Q: What does ML-r²SCAN+rVV10 give for the (100) facet of BaLi<sub>2</sub>S<sub>4</sub>Si (I-42m)?
A: The ionization energy is 6.41 eV.

Task: estimate the ML model of a dielectric-dependent hybrid+SOC result for the Ca<sub>0.5</sub>Ba<sub>0.5</sub>SnO<sub>3</sub>–silver tantalate heterointerface grown on Ba<sub>0.5</sub>Pb<sub>0.5</sub>TiO<sub>3</sub>(001) (remark: this method failed a lab check).
Answer: valence-band edge of Ba<sub>0.5</sub>Ca<sub>0.5</sub>SnO<sub>3</sub> above that of AgTaO<sub>3</sub> -1.20 eV

Q: What does ML-r²SCAN+rVV10 give for monolayer BiOI on Cu3Au(111)?
A: The work of adhesion W<sub>adh</sub> for rigid separation is 0.47 J/m².

Q: What does ML-r²SCAN with HSE06's shift give for a-Te-As-In (30 at.% As and 15 at.% In, balance Te) (remark: a learned potential made the glass; this method failed a lab check)?
A: The predicted Tauc-plot optical bandgap is 0.77 eV.